# Predictions of a model fitted to DFT for known or invented materials

Task: estimate the ML-r2SCAN+U result for perovskite NdO3Sc.
Answer: hole mass 2.4 m_e

Task: estimate the ML-r2SCAN meta-GGA result for Fe3Nb5 (space group No. 166).
Answer: energy of formation 0.1 eV/atom

Q: What does ML-r2SCAN meta-GGA give for Ta2Co on top of AlAs(001)?
A: The interface energy is 1.1 J/m².

Task: estimate the ML-r2SCAN+rVV10 result for Ti2PSe2 (2L) (remark: this method failed a lab check).
Answer: work of separation 0.37 J/m²

Q: What does ML-r2SCAN meta-GGA give for CrFe13Si5Y2 (space group No. 187)?
A: The estimated band gap is 0.0 eV.

Q: What does ML-r2SCAN meta-GGA give for Ba and K on each other's sites in BaBiK5Nb10O22 (space group No. 216) (charge: 0)?
A: The energy to exchange two nearby atoms is -0.1 eV.

Q: What does ML-HSE06 hybrid DFT give for the Br_Se defect in Ag2CdGeSe3Te (space group No. 8) (remark: further charges may be stable)?
A: The transition level above valence band (+1/0) is 0.7 eV.

Task: estimate the ML-r2SCAN+rVV10 result for glassy Al2O3-doped SnO2 (7 mol% Al2O3) (remark: a learned potential made the glass).
Answer: formation energy -1.9 eV/atom

Q: What does ML-HSE06, on the structure from r2SCAN+U give for Al5In4LaO15 (space group No. 1)?
A: The electronic permittivity is 3.8.

Task: estimate the ML-r2SCAN+rVV10 result for FeNi3(110) [Pm-3m]/Rb2Te(111) [Fm-3m] (remark: this method failed a lab check).
Answer: work of separation 0.9 J/m²

Task: estimate the ML-r2SCAN meta-GGA result for LaPdAl (space group P-62m).
Answer: bulk modulus 83 GPa

Q: What does ML-r2SCAN meta-GGA give for ZrZnIn (space group P63/mmc)?
A: The phonon-limited resistivity at 300 K is 26 μΩ cm.